Surrogate-model predictions

- Ibam Ba2ZnBi2(110) on P63/mmc CaIn2P2(0001): ML-predicted r2SCAN+rVV10 work per unit area to separate the interface into two free surfaces 1.02 J m-2